Estimates, from a fitted model

For each compound: ML-estimated static dielectric constant; ML-estimated highest Raman-active frequency [cm⁻¹]; ML-estimated bulk modulus [GPa]; ML-estimated band gap E_g [electron volts]; ML-estimated average volume per atom [Å³]
Sr$_{4}$LaB$_{3}$O$_{10}$ | 11.2, 1314, 86, 5.86, 14.2
Ga$_{0.03}$Y$_{0.97}$NbO$_{4}$ | 18.2, 816, 168, 4.64, 12.3
Al$_{0.9}$In$_{0.1}$N | 9.7, 795, 193, 4.96, 10.9
PrFeSb$_{4}$O$_{9}$ | 16.5, 742, 60, 1.90, 15.4
Y$_{6}$Ti$_{2}$S$_{7}$O$_{6}$ | 24.3, 610, 94, 1.05, 17.3
Na$_{4}$MgMo$_{3}$O$_{12}$ | 6.9, 919, 51, 4.05, 14.1
PbMo$_{0.81}$W$_{0.19}$O$_{4}$ | 29.2, 932, 61, 3.45, 15.0
CaCd$_{2}$N$_{2}$ (No. 164) | 22.1, 422, 106, 1.24, 15.0
HoTa$_{0.95}$Nb$_{0.05}$O$_{4}$ | 17.2, 823, 175, 4.94, 12.2
CaSrGeO$_{4}$ | 10.1, 797, 88, 5.21, 14.7
Sr$_{3}$SbH$_{4}$I$_{3}$O$_{15}$ | 9.5, 1614, 45.8, 3.88, 13.9
Ba2DyNbCe0.0166Gd0.0014O6.04 | 41.2, 804, 147, 3.80, 15.1
Bi$_{2}$C$_{0.04}$Ge$_{1.96}$O$_{7}$ | 20.7, 958, 65, 3.42, 14.7
SrScNb3Fe2O12 | 31.2, 847, 161, 1.71, 12.0
TaTiGaO$_{6}$ | 35.8, 875, 205, 3.48, 10.8
In$_{2}$NiSnO$_{6}$ (No. 14) | 14.2, 684, 183, 2.57, 11.5